Surrogate-model predictions

Crystal & Symmetry & Case & Method & Binding energy (positive if they attract) (between neutral defects) [eV] \\
\hline
4H-SiC & P63mc & substitutional Be on the Si sublattice next to substitutional H on the C sublattice & ML-predicted HSE06 & 2.33 \\